Surrogate-model predictions

| Compound | Symmetry | Case | Theory | Remark | Result |
|---|---|---|---|---|---|
| monoclinic HfO2 | - | Ti at a site normally held by Hf and one I atom in place of a host O atom on neighbouring sites | ML-estimated HSE06 | - | pair binding energy at total charge +3 1.11 eV |
| 2H-MoS2 | P63/mmc | I on S's site next to Re on Mo's site | surrogate HSE06 | - | binding energy (positive if they attract) (between neutral defects) 0.1 eV |
| θ-Al2O3 | - | nearest-neighbor pair of a Li_i interstitial and silicon on the oxygen site | surrogate HSE06 | - | binding energy (positive if they attract) (Si_O(+2) + Li_i(+1) → Si_O–Li_i(+3)) -0.49 eV |
| 4H-SiC | - | C on Si's site next to Sr on C's site | ML-predicted HSE06 | shallow levels aren't counted | thermodynamic +1/0 level above the valence band 1.36 eV |
| bixbyite In2O3 | - | N occupying one O site directly beside Na occupying one In site | estimated HSE06 | - | binding energy at E_F = the conduction band's bottom -0.54 eV |
| wurtzite GaN | - | nearest-neighbor pair of a Zn atom occupying a Ga site and Cd at a Ga site | ML-estimated HSE06 | shallow levels aren't counted | transition level for -1/-2 relative to the VBM 1.23 eV |
| diamond cubic Si | Fd-3m | Bi_Si substitution beside an Ag_Si substitution | estimated HSE06 | - | binding energy in the neutral charge state 1.16 eV |
| crystalline InGaZnO4, with Ga and Zn ordered in rows | - | nearest-neighbor pair of a H_i interstitial and Y on the Zn site | ML-estimated HSE06 | - | binding energy at E_F = mid-gap -0.18 eV |
| β-Ga2O3 | - | nearest-neighbour configuration of C on the O sublattice and the Na_Ga substitutional defect | ML-HSE06 | shallow levels aren't counted | -1/-2 charge-state transition energy above the VBM 3.82 eV |
| ZrSiO4 | I41/amd | Ta migration by the interstitial mechanism, zircon-type, charge +3 | ML-predicted HSE06 | - | migration barrier 0.63 eV |
| BeO | P63mc | migration of interstitial Ga, wurtzite, charge +3 | ML-predicted r2SCAN | - | long-range migration barrier 1.7 eV |
| monoclinic ZrO2 | P21/c | complex of a C atom occupying a Zr site and substitutional Ta on the Zr sublattice | ML-estimated HSE06 | shallow levels aren't counted | transition level above valence band (+4/+3) 0.23 eV |
| Y2O3 | Ia-3 | Ge interstitial, q = +2, bixbyite | ML-r2SCAN | - | migration enthalpy 1.44 eV |
| C | Fd-3m | F interstitial beside B substituting for C | ML-HSE06 | - | complex binding energy for total charge -2 -1.4 eV |
| wurtzite ZnO | - | nearest-neighbour pair of a single Ti atom replacing Zn and Ni at an interstitial site | ML-predicted HSE06 | shallow levels aren't counted | +3/+2 level, VBM-referenced 1.15 eV |
| CuAu-type InGaAs2 | - | Mo_Ga substitutional defect immediately neighbouring Si substituting for Ga, an ordered alloy | ML-estimated HSE06 | shallow levels aren't counted | ε(+2/+1) above the valence band maximum 0.24 eV |
| α-quartz SiO2 | - | Zr_Si-N_i pair | estimated HSE06 | shallow levels aren't counted | +1/0 ionization level above the VBM 2.68 eV |
| wurtzite AlN | - | complex of Zn substituting for Al and a single Sr atom replacing Al at nearest-neighbour separation | ML-predicted HSE06 | shallow levels aren't counted | depth of the -1/-2 level below the CBM 3.5 eV |
| hafnon, HfSiO4 | - | In_Hf-S_O pair | ML-estimated HSE06 | - | binding energy (positive if they attract) (between neutral defects) 1.85 eV |
| HfZrO4 | Pc | substitutional F on the O sublattice paired with a Sr_Zr substitution, an ordered alloy | estimated HSE06 | - | binding energy for F_O(+1) + Sr_Zr(0) → F_O–Sr_Zr(+1) 0.54 eV |
| GaSb | F-43m | -2 state of Hf_Ga + V_Ga complex, zinc-blende | estimated r2SCAN | - | hopping barrier for long-range diffusion 1.9 eV |
| hexagonal La2O3 | P-3m1 | complex of C at a site normally held by La and a single Sn atom replacing La at nearest-neighbour separation | ML-HSE06 | - | binding energy (attraction positive) for C_La(-3) + Sn_La(-1) → C_La–Sn_La(-4) 0.87 eV |
| bulk 2H-WS2 | - | Ga_W-Cl_i complex | ML-predicted HSE06 | shallow levels aren't counted | 0/-1 level, VBM-referenced 0.11 eV |
| germanium | - | Br_Ge–V_Ge pair [-1] | ML-estimated r2SCAN | - | hopping barrier for long-range diffusion 1.34 eV |
| bulk 2H-WSe2 | - | Si_Se-Ta_W pair | surrogate HSE06 | - | defect-pair binding energy for Si_Se(0) + Ta_W(-1) → Si_Se–Ta_W(-1) -0.12 eV |